ML-DFT (r2SCAN) predicts that MgIn4Ba5 (P4/mmm) has a hydrostatic bulk modulus of 23 GPa.
ML-DFT (r2SCAN) predicts that Pd4RuSn5 (P4/mmm) has an elastic constant (C13) of 114 GPa.
ML-r2SCAN+rVV10 gives Al5Ni3As2Se6 (I213) a density of 4.72 g/cm³.
ML-r2SCAN+SOC predicts that GaBa2SbO6 (Fm-3m) has a valence spin splitting coefficient α of 0.0000 eV Å.